Estimates, from a fitted model

For each compound: ML-estimated volume per atom [Å³ per atom]; ML-estimated bulk modulus K [GPa]; ML-estimated highest phonon frequency [cm⁻¹]; ML-estimated heat of formation [eV per atom]
PH10C4BrO 10.8 9.5 3216 -0.28
TlPPbO4 16.7 29.5 1045 -1.89
Yb4Ni2Cl9 24 33.0 296 -2.13
CsSbBrF3 (I-42m, tetragonal) 25 13.8 477 -2.26
Na4Er3ZnBr15 31 16.6 231 -1.91
PrH3Ru3O6 10.0 128 1753 -1.43
Al2Sb4H9NO14 11.3 32.0 2479 -1.50
Bi9AuSi9 27 50 421 0.09